Machine-learning estimates for materials that may not exist

Calculations on (B,Li)Ox-inserted amorphous SiO2/HfO2 (inserted cations: 75% B, 25% Li) with ML-r²SCAN (remark: a learned potential made the glass; this method failed a lab check; the HfO2 is largely crystalline) yield a threshold shift of -0.582 V. With ML-r²SCAN, we obtain for amorphous SiO2/HfO2 with an oxide layer of 75% Ga and 25% Yb (remark: a learned potential made the glass; this method failed a lab check; the HfO2 is largely crystalline) a threshold shift of 0.040 V. With ML-r²SCAN, we obtain for (Ta,Po)Ox-inserted amorphous SiO2/HfO2 (inserted cations: 75% Ta, 25% Po) (remark: a learned potential made the glass; this method failed a lab check; the HfO2 is largely crystalline) a threshold shift of -0.675 V. With ML-r²SCAN, we obtain for (B,Be)Ox-inserted amorphous SiO2/HfO2 (inserted cations: 50% B, 50% Be) (remark: a learned potential made the glass; this method failed a lab check; the HfO2 is largely crystalline) a threshold shift of 0.005 V. With ML-r²SCAN, we obtain for (Mo,Te)Ox-inserted amorphous SiO2/HfO2 (inserted cations: 75% Mo, 25% Te) (remark: a learned potential made the glass; this method failed a lab check; the HfO2 is largely crystalline) a threshold shift of -0.489 V. With ML-r²SCAN, we obtain for amorphous SiO2/HfO2 with an oxide layer of 50% V and 50% Y (remark: a learned potential made the glass; this method failed a lab check; the HfO2 is largely crystalline) a threshold shift of -0.237 V. With ML-r²SCAN, we obtain for amorphous SiO2/HfO2 with an oxide layer of Tl (remark: a learned potential made the glass; this method failed a lab check; the HfO2 is largely crystalline) a threshold shift of -1.157 V. Calculations on (Eu,Rb)Ox-inserted amorphous SiO2/HfO2 (inserted cations: 50% Eu, 50% Rb) with ML-r²SCAN (remark: a learned potential made the glass; this method failed a lab check; the HfO2 is largely crystalline) yield a threshold shift of -1.302 V.